Estimated by a model fitted to DFT

The cadmium-antimony pair (Cd_In–Sb_In) in zinc-blende InP [F-43m] was studied in ML-predicted HSE06 hybrid DFT (remark: shallow levels aren't counted), where its transition level above valence band (+1/0) equals 1.11 eV.
The beryllium-gallium pair (Be_In–Ga_In) in bixbyite In2O3 [Ia-3] was studied in ML-predicted HSE06 hybrid DFT (remark: shallow levels aren't counted), where its transition level above valence band (+1/0) equals 0.96 eV.